Estimates, from a fitted model

Columns: ML-estimated transverse sound velocity [m/s]; ML-estimated total thermal conductivity [W/(m K)]
Zn0.148Mn0.592Fe0.18Mg0.08Al1.99O4 is 4555, 6.2
Ce3Si2 is 2317, 1.4
Ca3Cr2(SiTe4)3 is 1781, 0.9
Sr21Zn4Bi18 is 1793, 0.8
Ba3MgSe5 is 1962, 0.67
TmSn6Mo6 is 2937, 5.7
Ca2Al6Ga2SiO16 is 3923, 3.4
Ga2B2SiO8 is 4136, 4.8